Surrogate-model predictions

1. tetragonal Zr2Ni(101) on a cubic GeTe(100) substrate: ML-estimated r2SCAN+rVV10 (remark: this method failed a lab check: work of separation) work of separation 2.9 J/m²
2. Fd-3m LuRh2(100) on Immm Na2PtO2(011): ML-estimated r2SCAN+rVV10 (remark: this method failed a lab check: work of separation) work of separation 1.6 J/m²
3. Pnma PtSi(100) on Fm-3m Li2S(111): ML-estimated r2SCAN+rVV10 (remark: this method failed a lab check: work of separation) work of separation 1 J/m²
4. tetragonal Pa(101) on a hexagonal InN(11-20) substrate: ML-estimated r2SCAN+rVV10 (remark: this method failed a lab check: work of separation) work of separation 3.9 J/m²
5. cubic ScSe(100) on a hexagonal Ni3N(0001) substrate: ML-estimated r2SCAN+rVV10 work of separation 2.7 J/m²
6. Pm-3n Nb3Sn(100) on P63/mcm Hf5Ge3(10-10): ML-estimated r2SCAN+rVV10 work of separation 3.7 J/m²
7. cubic Cu(110) on a tetragonal KN3(100) substrate: ML-estimated r2SCAN+rVV10 (remark: this method failed a lab check: work of separation) work of separation 0.7 J/m²
8. cubic NbO(100) on a tetragonal Zr9S2(001) substrate: ML-estimated r2SCAN+rVV10 work of separation 4.1 J/m²